- K(110)/WSi-terminated W5Si3(110): ML-r2SCAN+rVV10 (remark: this method failed a lab check) work of separation 1.2 J/m²
- amorphous Si66Ba18W10P6 oxide: ML-r2SCAN meta-GGA (remark: a learned potential made the glass) total dielectric constant (electronic + ionic) 6.4